Calculated results with some random noise added

approximate HSE06 predicts that N on O's site next to Ti on Hf's site in monoclinic HfO2 (space group P21/c) (remark: the host may rearrange around N_O–Ti_Hf(+5); the host may rearrange around N_O(+6); N_O(+6) may not be converged) has a binding energy with the Fermi level at the host's own trapped hole's level of 0.85 eV.